These calculated values have been blurred a little, so none is exact

- CuAu-I ordered InGaAs2 in P-4m2, Be on Ga's site next to a vacancy of Ga, an ordered alloy: approximate HSE06 (remark: Be_Ga–v_Ga(0) can rearrange into a lower defect; the host may rearrange around Be_Ga–v_Ga(0); Be_Ga–v_Ga can rearrange into a lower defect; v_Ga can rearrange into a lower defect) binding energy (positive if they attract) (Be_Ga(-1) + v_Ga(-1) + 2 h⁺ → Be_Ga–v_Ga(0)) 0.02 eV
- ferroelectric orthorhombic HfO2, Ta occupying one Hf site immediately neighbouring Al at a site normally held by Hf: approximate HSE06 (remark: the host may rearrange around Al_Hf(+1)) binding energy (Fermi level at the host's own trapped hole's level) 0.07 eV
- cubic Y2O3, V_O-V_O complex: approximate HSE06 binding energy (positive if they attract) (between neutral defects) 0.62 eV
- orthorhombic Si2N2O, nearest-neighbour configuration of the B-on-Si substitution and a vacancy on the O sublattice: approximate HSE06 binding energy for E_F pinned at the conduction band's bottom -1.02 eV
- wurtzite AlN, C_N substitution next to oxygen substituting for nitrogen: approximate HSE06 neutral complex dissociation energy 4.55 eV
- wurtzite GaN in P63mc, Si on Ga's site next to Zn on Ga's site: approximate HSE06 binding energy (positive if they attract) (Si_Ga(+1) + Zn_Ga(-1) → Si_Ga–Zn_Ga(0)) 0.46 eV
- monoclinic ZrO2, complex of a Sc atom occupying a Zr site and Si replacing a Zr atom: approximate HSE06 (remark: some electrons of Sc_Zr–Si_Zr(-3) may be the host's own; some electrons of Si_Zr(-2) may be the host's own) binding energy (positive if they attract) (Fermi level at the conduction band's bottom) 0.01 eV
- crystalline InGaZnO4, with Ga and Zn ordered in rows, complex of fluorine substituting for oxygen and a Sn_Ga substitution: approximate HSE06 binding energy (positive if they attract) (between neutral defects) -0.48 eV
- sphalerite-type CdTe, nearest-neighbour configuration of substitutional Na on the Cd site and Cl occupying one Te site: approximate HSE06 binding energy for Cl_Te(+1) + Na_Cd(-1) → Cl_Te–Na_Cd(0) 0.69 eV
- θ-Al2O3 in C2/m, Ga on Al's site next to N on O's site: approximate HSE06 neutral complex dissociation energy 0.16 eV
- 4H-SiC, nearest-neighbor pair of interstitial O and Mg substituting for Si: approximate HSE06 binding energy for Mg_Si(0) + O_i(+1) → Mg_Si–O_i(+1) 2.03 eV
- bulk 2H-WS2, nearest-neighbor pair of a hydrogen interstitial and carbon on the sulfur site: approximate HSE06 binding energy in the neutral charge state 3.33 eV
- alpha-quartz SiO2, nearest-neighbor pair of interstitial F and a S_O substitution: approximate HSE06 (remark: S_O–F_i(+3) can rearrange into a lower defect; S_O–F_i(+3) may not be converged; the host may rearrange around S_O–F_i(+3); S_O(+2) may not be converged; the host may rearrange around S_O(+2); F_i(+1) can rearrange into a lower defect; F_i can rearrange into a lower defect) binding energy evaluated at the valence band's top 2.39 eV
- bixbyite In2O3, nearest-neighbour pair of one Ga atom in place of a host In atom and a single N atom replacing O: approximate HSE06 (remark: the host may rearrange around Ga_In–N_O(+4)) association energy for Ga_In(0) + N_O(+4) → Ga_In–N_O(+4) 0.59 eV
- Hf0.5Zr0.5O2 in hafnia's polar orthorhombic form, with Hf and Zr in alternate (001) planes, Mg on the Hf sublattice adjacent to the Ti_Hf substitutional defect: approximate HSE06 (remark: the host may rearrange around Mg_Hf–Ti_Hf(+2); the host may rearrange around Mg_Hf(+1); a lower state of Mg_Hf(+1) may be missing; the host may rearrange around Ti_Hf(+2)) binding energy (positive if they attract) (Fermi level at the host's own trapped hole's level) 0.26 eV
- silicon, gold on the silicon site paired with selenium replacing a silicon atom: approximate HSE06 binding energy (positive if they attract) (Fermi level at the conduction band's bottom) 1.46 eV